Source of all values: a machine-learned model estimating the named method's output, not calculations or measurements. Some random noise has been added.

System: an interstitial Ti atom at the junction of LaGa2 and Si(001) (remark: an idealized interface); functional: estimated r2SCAN; segregation energy (negative when the best interface site is more stable than a site inside the semiconductor): about -1.5 eV.
Modelling substitutional Se on the O site and the N_O substitutional defect on neighbouring sites in InGaZnO4 with estimated HSE06, one finds that the binding energy (cost of moving the two defects far apart, all species neutral) is about 0.18 eV.
Estimated r2SCAN predicts the segregation energy per atom (most stable interface position minus a position inside the semiconductor) for Ga on the Si sublattice at the interface of amorphous Ba0.8La0.2O1.1 on Si(001) (remark: an idealized interface; a learned potential made the glass) to be about -0.5 eV.
Method: estimated r2SCAN; property: segregation energy (negative when the best interface site is more stable than a site inside the semiconductor); structure: Ni at an interstitial site at the Li/Si(111) interface (remark: an idealized interface); value: -0.70 eV.
The entry for a defect pair in CaF2 with P occupying one F site next to interstitial Co (remark: all defects neutral) records the estimated HSE06 defect-pair binding energy as about 5.3 eV.
The estimated r2SCAN functional places the relaxed work of separation (impurity left on the energetically preferred surface) for In(101) on MgF2(110) (rutile structure) with F at an areal density of 14.2 nm^-2 where the two meet (remark: not checked against measurements) at about 0.61 J/m².
Applied to the Au interstitial adjacent to one S atom in an interstitial position in Y2O3 (Ia-3) (remark: all defects neutral), estimated HSE06 gives the pair binding energy as about 1.4 eV.
The relaxed separation work (lower of the values for leaving the impurity on the film or on the substrate) that estimated r2SCAN assigns to the Cd(0001)/litharge-type SnO(001) boundary decorated with 6.1 atoms/nm² of H (remark: not checked against measurements) is about 0.12 J/m².
The relaxed interfacial work of separation obtained with estimated r2SCAN+rVV10 for Na(110) on baddeleyite-type ZrO2(111) with F impurities at 1.2e15 cm⁻² between them (remark: this method failed a lab check: a work of adhesion's change between two substrates) is about 1.04 J/m2.
For an extra Pt atom between lattice sites where amorphous Y0.6B0.4O1.5 meets Si(001) (remark: an idealized interface; a learned potential made the glass), we find the estimated r2SCAN best-site segregation energy to be -0.41 eV.
With exchange and correlation described by estimated r2SCAN, the segregation energy for substitutional Se at the interface that SiGe(110) forms with Ti2Pd3 (relaxed from COD 1522188) (remark: an idealized interface) is about -2.0 eV.
Based on estimated r2SCAN+rVV10, the separation energy per unit area (after relaxation, impurity kept on the side that minimizes the energy) for the W(110)-on-rock salt-type NbC(110) interface carrying a sheet density of 2.4e14 O atoms per cm² (remark: this method has passed no lab check, and failed one on pairs that react) is estimated at 4.1 J/m2.
Evaluating the neutral-state binding energy for As substituting for Ge as a nearest neighbour of an extra Zn atom between lattice sites in Ge with estimated HSE06 gives 0.5 eV.
When the Ga_Si substitutional defect located at the SiGe(110)/Ti5Ge3 (Mn5Si3 type) boundary (remark: an idealized interface) is treated with estimated r2SCAN, the interfacial segregation energy (energy at the preferred interface site, taking the semiconductor interior as zero) is -0.82 eV.
Based on estimated HSE06, the pair stabilization energy (energy saved by combining two neutral defects into a neutral complex) for substitutional In on the Ge site in the first coordination shell of one Be atom in place of a host Ge atom in SiGe, ordered as zinc blende (the real alloy is random) is estimated at about 0.3 eV.
Modelling one Li atom in place of a host Ge atom directly beside Hf at a site normally held by Si in SiGe (remark: all defects neutral) with estimated HSE06, one finds that the binding energy is 3.0 eV.
